Machine-learning estimates, not calculations

fcc cobalt(100) on top of Cu6Sn5(001); estimated r²SCAN+rVV10; ideal work of separation (W_sep) 2.93 J/m2
thorium monotelluride (111) on top of Hf2Ge(112); estimated r²SCAN+rVV10; ideal work of separation (W_sep) 3.2 J/m2
iron(110)/α-silicon nitride-structured silicon nitride (0001) stack; estimated r²SCAN+rVV10 (remark: this method failed its lab check); separation work 2.7 J/m2
ScRh3(111) on top of hafnium(0001); estimated r²SCAN+rVV10; ideal work of separation (W_sep) 5.17 J/m2
yttrium dodecaboride (110) on top of indium niobate (110); estimated r²SCAN+rVV10 (remark: this method failed a lab check: work of separation); ideal work of separation (W_sep) 2.45 J/m2
germanium(100) on top of NaInSe2(10-14); estimated r²SCAN+rVV10; ideal work of separation (W_sep) 0.75 J/m2
chromium monoboride (010) on top of protactinium nitride (111); estimated r²SCAN+rVV10; ideal work of separation (W_sep) 4.79 J/m2
PdCu3(110) on top of Sr2SnS4(010); estimated r²SCAN+rVV10 (remark: this method failed a lab check: work of separation); ideal work of separation (W_sep) 1.33 J/m2
lead sulfide (111) on top of GST(0001); estimated r²SCAN+rVV10; ideal work of separation (W_sep) 0.3 J/m2
Ag3Sn(021) on top of thorium(111); estimated r²SCAN+rVV10; ideal work of separation (W_sep) 2.28 J/m2
TiRu(111) on top of vanadium monoboride (010); estimated r²SCAN+rVV10; ideal work of separation (W_sep) 4.77 J/m2
NiMnSb(100) on top of Na2PtO2(010); estimated r²SCAN+rVV10 (remark: this method failed a lab check: work of separation); ideal work of separation (W_sep) 1.43 J/m2